Estimates from a network trained on simulations for known or invented materials (not first-principles results):

BaHI₃O₉ [P2₁/c], T = 300 K / ML-DFT-r2SCAN / median lifetime of heat-carrying phonons: 6.3 ps